Task: estimate the ML-RPBE result for a (100)-oriented Sc$_3$Si$_6$Pd$_{21}$Pt$_5$ surface (P4mm).
Answer: RPBE adsorption energy of OH -0.8 eV

Q: What does ML-r2SCAN+rVV10 give for P6$_3$/mmc InSe(0001) on top of Fm-3m CaF$_2$(111) (remark: this method failed a lab check)?
A: The W$_{sep}$ is 0.2 J/m2.

Q: What does ML-r2SCAN+rVV10 give for Sn$_2$MnLi$_2$Cl$_8$ (C2)?
A: The enthalpy of formation is -1.5 eV atom⁻¹.

Task: estimate the ML-r2SCAN+rVV10 with HSE06 band edges result for a Pm-3m NdCd(110) contact on Pnna GeAsSe(001) (remark: this method failed a lab check; 4f levels left out).
Answer: n-type barrier height 1.1 eV

Q: What does ML-r2SCAN+rVV10 give for amorphous Si52Zr18Te30 (remark: a learned potential made the glass)?
A: The modulus of elasticity in tension is 52 GPa.

Q: What does ML-DD-RSH-CAM give for a P dopant on a Si site (P$_{\mathrm{Si}}$) in La$_2$SiO$_5$ (C2/c) (remark: further charges may be stable)?
A: The transition level ε(+1/0) measured from the VBM is 6.6 eV.

Task: estimate the ML-r2SCAN+rVV10 with HSE06 band edges result for a Sr dopant on a Rb site (Sr$_{\mathrm{Rb}}$) in RbCsSe$_3$ (Cmc2$_1$) (remark: further charges may be stable).
Answer: transition level ε(0/-1) measured from the VBM 1.5 eV

Q: What does ML-r2SCAN+rVV10 give for C$_{12}$H$_{10}$TiN$_2$O$_4$ (I4$_1$22)?
A: The enthalpy of formation is -0.4 eV atom⁻¹.

Task: estimate the ML-r2SCAN and r2SCAN+rVV10 result for Sr$_6$TeS$_5$ (C2/m).
Answer: electronic contribution to the dielectric constant 4.5

Q: What does ML-GW (G₀W₀@r2SCAN) give for HfBe$_2$F$_8$ (P-4n2)?
A: The estimated bandgap is 11.3 eV.

Q: What does ML-r2SCAN+rVV10 give for (B$_2$O$_3$)$_{0.493}$(SiO$_2$)$_{0.358}$(ZrO$_2$)$_{0.149}$ glass (remark: a learned potential made the glass)?
A: The formation energy per atom is -2.8 eV atom⁻¹.

Q: What does ML-DD-RSH-CAM give for a N-site vacancy (V$_{\mathrm{N}}$) in SrSi$_7$N$_{10}$ (Pc) (remark: further charges may be stable)?
A: The transition level ε(0/-1) measured from the VBM is 4.1 eV.

Q: What does ML-r2SCAN+rVV10 with HSE06 band edges give for a Ta(110) coating on BeAl$_2$O$_4$(100) (olivine structure)?
A: The n-type barrier height is 4.3 eV.

Q: What does ML-r2SCAN with HSE06 band edges give for a N-site vacancy (V$_{\mathrm{N}}$) in MgB$_4$N$_4$ (P-3m1) (remark: further charges may be stable)?
A: The transition level ε(+1/0) measured from the VBM is 2.3 eV.

Q: What does ML-r2SCAN+rVV10 with HSE06 band edges give for a film of Fm-3m HfO$_2$(110) on Fm-3m CaSe(100)?
A: The valence band offset ΔE$_v$ (positive if lower in CaSe) is -2.3 eV.

Q: What does an ML model of the study of adsorption in HSE06 (starting from r2SCAN's structures) give for a (010)-oriented MnMgB$_4$ surface (Cmmm)?
A: The E$_{ad}$ of H using HSE06 is -0.7 eV.